NbGa2 in C2/m, (1 0 -1) face
functional: ML-DFT (r2SCAN)
half the trace of the surface stress tensor (tensile positive): 2.69 N/m

Sr3RuIrO6 in R-3c, (01-12) face
functional: ML-DFT (r2SCAN)
half the trace of the surface stress tensor (tensile positive): 0.90 N/m

silicon disulfide in P1, (3 2 -2) face
functional: ML-DFT (r2SCAN)
half the trace of the surface stress tensor (tensile positive): -0.01 N/m

La2NiMgTa in P2_1/m, (2 0 -1) face
functional: ML-DFT (r2SCAN)
half the trace of the surface stress tensor (tensile positive): 0.66 N/m

Rb2GeBr4 in P-1, (0 1 0) face
functional: ML-r2SCAN+rVV10
half the trace of the surface stress tensor (tensile positive): 0.05 N/m

Y14Al9ZnPd5 in I-4m2, (0 0 1) face
functional: ML-DFT (r2SCAN)
half the trace of the surface stress tensor (tensile positive): 0.92 N/m

calcium tetraborate in Cmcm, (1 0 0) face
functional: ML-DFT (r2SCAN)
half the trace of the surface stress tensor (tensile positive): 0.89 N/m

Eu4MgIn5P2C6 in R-3m, (11-26) surface
functional: ML-DFT (r2SCAN)
half the trace of the surface stress tensor (tensile positive): 0.60 N/m

MgOs4Co in C2/m, (1 1 -2) face
functional: ML-DFT (r2SCAN)
half the trace of the surface stress tensor (tensile positive): 3.25 N/m

ScPdGe in Imm2, (100) surface
functional: ML-DFT (r2SCAN)
half the trace of the surface stress tensor (tensile positive): 0.90 N/m

Cu6MnF12 in R-3, (0001) surface
functional: ML-DFT (r2SCAN)
half the trace of the surface stress tensor (tensile positive): 0.62 N/m

CoCu2Sn2 in I4/mmm, (1 0 1) face
functional: ML-DFT (r2SCAN)
half the trace of the surface stress tensor (tensile positive): 0.99 N/m

Sr2IrS4 in I4_1/acd, (1 0 3) face
functional: ML-DFT (r2SCAN)
half the trace of the surface stress tensor (tensile positive): 0.31 N/m

ScCoGe in Pnma, (0 0 1) face
functional: ML-DFT (r2SCAN)
half the trace of the surface stress tensor (tensile positive): 1.01 N/m

HfCuO3 in R-3c, (11-20) surface
functional: ML-DFT (r2SCAN)
half the trace of the surface stress tensor (tensile positive): 1.26 N/m

LiUN2 in I41/amd, (001) surface
functional: ML-DFT (r2SCAN)
half the trace of the surface stress tensor (tensile positive): 2.18 N/m